Estimates, from a fitted model

Columns: ML-estimated Young's modulus [GPa]; ML-estimated thermal conductivity [W/(m K)]; ML-estimated bulk modulus [GPa]
HfAsCN: 142 11.1 123
Al0.8Ni0.04Co6.28Re0.88: 256 19.9 209
Hf0.1Mo0.9: 298 77 240
MgCo2Sn: 180 56 132
Mg3AlN: 129 15.9 75
Nd0.95Pr0.05: 41.3 9.4 32.4
Zr2RuS: 171 11.2 158
GeCd3: 39.0 38.8 59